Machine-learning estimates, not calculations

Fm-3m ZrC(100) on Pnma TlF3(010) by ML-predicted r2SCAN+rVV10 (remark: this method failed a lab check: work of separation) -> work of interfacial separation 2.9 J/m2
Pnma IrSi(010) on P63/mmc Ti3AlC2(0001) by ML-predicted r2SCAN+rVV10 -> work of interfacial separation 5.18 J/m2
hexagonal PtSb(10-11)/hexagonal C(0001) interface by ML-predicted r2SCAN+rVV10 -> work of interfacial separation 0.44 J/m2
cubic Laves phase PrMg2(111)/hexagonal WC(10-11) interface by ML-predicted r2SCAN+rVV10 -> work of interfacial separation 3.09 J/m2
tetragonal Sn(110)/t-HfO2(100) interface by ML-predicted r2SCAN+rVV10 (remark: this method failed a lab check: work of separation) -> work of interfacial separation 0.8 J/m2
cubic BeS(110)/tetragonal SnO2(101) interface by ML-predicted r2SCAN+rVV10 -> work of interfacial separation 2.03 J/m2
orthorhombic ZrTe5(010)/face-centered cubic Pt(100) interface by ML-predicted r2SCAN+rVV10 -> work of interfacial separation 1.8 J/m2
film of Ga(010) on Sr2TiO4(001) by ML-predicted r2SCAN+rVV10 (remark: this method failed a lab check: a work of adhesion's change between two substrates) -> work of separation (WoS) 0.82 J/m2
hexagonal Ta2GaC(0001)/rhombohedral Al2O3(01-12) interface by ML-predicted r2SCAN+rVV10 (remark: this method failed a lab check: work of separation) -> work of interfacial separation 2.3 J/m2
trigonal HfTe2(0001)/hexagonal Nb5N6(0001) interface by ML-predicted r2SCAN+rVV10 -> work of interfacial separation 1.48 J/m2
rutile-type IrO2(100)/half-Heusler YPtSb(100) interface by ML-predicted r2SCAN+rVV10 (remark: this method failed a lab check: work of separation) -> work of interfacial separation 2.66 J/m2
I4/mmm Pt2Si(100) on I-42d CaGeN2(001) by ML-predicted r2SCAN+rVV10 (remark: this method failed a lab check: work of separation) -> work of interfacial separation 2.35 J/m2